Approximate values from a learned model

tetragonal ZrBa2Se2O2 (I4/mmm), at 300 K by ML-r2SCAN+rVV10 → median speed of heat-carrying phonons 2.43 km/s
orthorhombic LiRb2SbO4 (Cmc21), at 300 K by ML-r²SCAN → median speed of heat-carrying phonons 1.77 km/s
Mn2Si4Ni2Se3S9 (Pnma), at 300 K by ML-r²SCAN → median speed of heat-carrying phonons 2.34 km/s
SrAc2Sc2O7 (P42/mnm), at 300 K by ML-r²SCAN → median speed of heat-carrying phonons 2.70 km/s
monoclinic MoZn2O4 (C2/m), at 300 K by ML-r2SCAN+U → median speed of heat-carrying phonons 2.89 km/s
Cs2Sr2FeRhF12 (I4/mmm), at 300 K by ML-r2SCAN+U → median speed of heat-carrying phonons 1.85 km/s
trigonal ScY2DySe6 (P-3), at 300 K by ML-r²SCAN → median speed of heat-carrying phonons 1.94 km/s
Tl4Cd3Te6As2 (Pmn21), at 300 K by ML-r²SCAN → median speed of heat-carrying phonons 1.058 km/s
triclinic ScSeO4Cl (P-1), at 300 K by ML-r²SCAN → median speed of heat-carrying phonons 2.51 km/s
triclinic Ta2NiF12 (P-1), at 300 K by ML-r2SCAN+U → median speed of heat-carrying phonons 1.80 km/s
monoclinic calcium thiosilicate (Ca2SiS4) (P21/m), at 300 K by ML-r2SCAN+rVV10 → median speed of heat-carrying phonons 2.63 km/s
rhombohedral RhFe3Cd2O8 (R-3m), at 300 K by ML-r2SCAN+U → median speed of heat-carrying phonons 2.89 km/s
rhombohedral SnFe3PO14SH6 (R3m), at 300 K by ML-r2SCAN+U → median speed of heat-carrying phonons 3.11 km/s
cubic Cd4Zn4Mg2Te9O (P-43m), at 300 K by ML-r2SCAN+rVV10 → median speed of heat-carrying phonons 1.68 km/s
LaBiN2 (Pmmn), at 300 K by ML-r²SCAN → median speed of heat-carrying phonons 2.03 km/s
orthorhombic ZnBa3GeN4 (Pnna), at 300 K by ML-r²SCAN → median speed of heat-carrying phonons 2.05 km/s